Pb2HfTiS6 (space group Fm-3m) by ML-r2SCAN => density of states effective mass for electrons 2.01 m0
Cu5Mn2O2(AsO4)4 (space group C2, #5) by ML-r²SCAN+U => density of states effective mass for electrons 5.1 m0
bavsiite (BaVSi2O7) by ML-r²SCAN+U => density of states effective mass for electrons 20.8 m0
SrWTeO6 (space group P312, #149) by ML-r²SCAN+U => density of states effective mass for electrons 3.4 m0